Hf₈Ta₂AlGaC₄ in P6̄m2, #187 / ML-r²SCAN / Young's modulus: 273 GPa
Hf2Ti3Ir in P63/mmc / ML-r²SCAN / Young's modulus: 137 GPa
CaNi₂Ag₂ in P4/nmm, #129 / ML-r²SCAN / Young's modulus: 82 GPa
LaMnZnP₂ in I4̄m2, #119 / ML-r²SCAN / Young's modulus: 95 GPa
NaTlOsBr₃F₃ in P3₁, #144 / ML-r²SCAN / Young's modulus: 15.9 GPa
GdInSe3 in Cmcm / ML-r²SCAN / Young's modulus: 67 GPa
SrPuTe2 in P-3m1 / ML-r2SCAN+rVV10 / Young's modulus: 65 GPa
LiFeSeS in P1, #1 / ML-r²SCAN / Young's modulus: 34.0 GPa